Approximate values from a learned model for materials that may not exist

amorphous ZrLaON (23.5 at.% Zr, 15.7 at.% La, 41.4 at.% O and 19.5 at.% N)
functional: ML-r2SCAN meta-GGA
remark: a learned potential made the glass
static dielectric constant: 27.0

amorphous As41Si9Te50
functional: an ML model of a learned potential
density: 5.01 g/cm³

monolayer MoTe2 on Pt(111)
functional: ML-r2SCAN+rVV10 with HSE06 band edges
remark: this method failed a lab check
electron barrier: 0.85 eV

K2Si2H7 (R3, #146)
functional: ML-HSE06 hybrid DFT
electronic permittivity: 2.88

ThTe (110) surface (I4_1md, #109)
functional: ML-r2SCAN+rVV10
surface energy: 1.05 J/m²

ScMg4Rh4Ga (R-3m, #166)
functional: ML-r2SCAN meta-GGA
shear modulus: 53 GPa

PbNb3 on amorphous Al2O3
functional: ML-r2SCAN meta-GGA
remark: a learned potential made the glass; this method failed a lab check
effective work function: 4.20 eV

RbHf4Zr2TiO8 (R-3m, #166)
functional: ML-r2SCAN meta-GGA
bulk modulus: 165 GPa

Cu2BeSnS4 (I-42m, #121)
functional: ML-DD-RSH-CAM with spin-orbit coupling
predicted band gap: 1.51 eV

amorphous lanthanum tantalum magnesium gallium oxide (Ta/(La+Ta+Mg+Ga) = 0.29, Mg/(La+Ta+Mg+Ga) = 0.09, Ga/(La+Ta+Mg+Ga) = 0.08)
functional: ML-r2SCAN with HSE06's shift
remark: a learned potential made the glass; this method failed a lab check
predicted Tauc gap: 5.15 eV

C8Rb5N4NaO4 (P-1, #2)
functional: ML-r2SCAN+rVV10
hole mass: 21.0 m_e

crystalline Ru3Ta on an a-Al2O3 substrate
functional: ML-r2SCAN meta-GGA
remark: a learned potential made the glass; this method failed a lab check
effective work function: 4.50 eV